Properties predicted by machine learning for materials that may not exist (not simulated directly):

We ran ML-r2SCAN+rVV10 on NaAuThTe3 (space group No. 63) (for T = 300 K) and found that its isotopically pure κ_ph is 0.73 W m-1 K-1.
We ran ML-r2SCAN+U on LiPmP2O7 (space group No. 4) (for T = 300 K) and found that its isotopically pure κ_ph is 2.25 W m-1 K-1.
When Mg6Zn3Sn3Se4S8 (space group No. 4) (for T = 300 K) is calculated with ML-r2SCAN, the isotopically pure κ_ph is 2.71 W m-1 K-1.
When Hf7AlTe8H15 (space group No. 2) is calculated with ML-r2SCAN, the isotopically pure average lattice thermal conductivity at 300 K (r2SCAN, BTE) is 4.5 W m-1 K-1.